Source of all values: a machine-learned model estimating the named method's output, not calculations or measurements. Some random noise has been added.

Q: What is the ML-predicted r2SCAN relaxed work of separation (cost per unit area of detaching the film, with the impurity on the more favourable face) for the interface between Ag(111) and α-cristobalite-type SiO2(001) containing C impurities at 1.2e15 cm⁻² (remark: not checked against measurements)? A: 0.1 J/m².
Method: ML-predicted r2SCAN; property: work of separation after relaxation; structure: zircon-type ZrSiO4(101) covered first with Ti at a dose of 1.3e15 cm^-2 and then with Rh(001) (remark: not checked against measurements); value: about 1.9 J/m².
For the relaxed work of separation (cost per unit area of detaching the film, with the impurity on the more favourable face) for rock salt-type NaCl(110) coated with RuAl(110), with N at 9.1 atoms per nm² at the boundary (remark: this method failed a lab check: a work of adhesion's change between two substrates), the ML-predicted r2SCAN+rVV10 value is about 0.3 J/m².
The entry for a film of Pb(111) on RuB2(110) (ruthenium diboride structure) with H impurities at 8.2e14 cm⁻² at the interface (remark: not checked against measurements) records the ML-predicted r2SCAN separation energy per unit area (after relaxation, impurity kept on the side that minimizes the energy) as 0.6 J/m².
ML-predicted r2SCAN+rVV10 puts the work of separation (relaxed separated slabs minus the joined interface, per unit area, with the impurity on its preferred side) for Al-ended 211 MAX-type V2AlC(0001) coated with Cu(001), with a sheet density of 8.0e14 P atoms per cm² at the boundary (remark: this method has passed no lab check, and failed one on pairs that react) at 2.12 J/m².
As for WSi-ended W5Si3-type W5Si3(110) coated with NiAl(110), with a sheet density of 9.0e14 Cr atoms per cm² at the boundary (remark: this method has passed no lab check, and failed one on pairs that react), the relaxed separation work with ML-predicted r2SCAN+rVV10 comes out at 3.4 J/m².
For Si3N4(0001) (α-silicon nitride structure) covered first with 9.6 Mn atoms per square nanometre and then with Ni(111) (remark: this method failed its lab check), we find the ML-predicted r2SCAN+rVV10 impurity-modified work of separation to be 3.1 J/m2.
Within the ML-predicted r2SCAN approximation, the film-substrate work of separation (including relaxation, with the impurity remaining on the surface where it is more stable) for the Bi(0001)/rock salt-type MgO(001) boundary decorated with O at 1/2 monolayer coverage (remark: not checked against measurements) takes the value 0.17 J/m².
The ML-predicted r2SCAN prediction for the relaxed work of separation (cost per unit area of detaching the film, with the impurity on the more favourable face) of the Rh(001)/rhombohedral trifluoride-type AlF3(10-10) stack with F at an areal density of 10.0 nm^-2 between the layers (remark: not checked against measurements) is 0.08 J/m².
